# Properties predicted by machine learning for real and hypothetical materials

[ML-r2SCAN] CoIn3 contact on Si (110), with Pd segregated at the interface: interface energy = 0.3 J/m²